Neural-network predictions:

Ti₂Ta₃B₆ (1 3 1) surface [Cmmm] by ML-r2SCAN => vacuum work function 4.32 eV
CaMn2 [P63/mmc], (10-10) surface by ML-r2SCAN => vacuum work function 2.78 eV
Zr4VN4 [I4/m], (110) surface by ML-r2SCAN => vacuum work function 2.71 eV
PtIr₂CoZr₄ (01-12) surface [P3m1] by ML-r2SCAN => vacuum work function 3.87 eV
CrBa₃N₃ (10-10) surface [P6₃/m] by ML-r2SCAN => vacuum work function 2.22 eV
Al₃Mn₂Pa₃ (1 0 1) surface [P4/mmm] by ML-r2SCAN => vacuum work function 3.54 eV
Ga₂Pt (1 1 0) surface [Pnnm] by ML-r2SCAN => vacuum work function 4.29 eV
La₄Fe₃ (1 0 7) surface [I4/mmm] by ML-r2SCAN => vacuum work function 2.71 eV